compound, space group, system, method, remark, result
Pb2Sn2S5, Cmc21, "(110) surface, from the bulk band edges", ML-r2SCAN+rVV10, -, valence band maximum below the vacuum level 5.1 eV
a-Ga10Sb29Se61 (at.%), -, -, ML-r2SCAN+rVV10, a learned potential made the glass, formation energy -0.3 eV/atom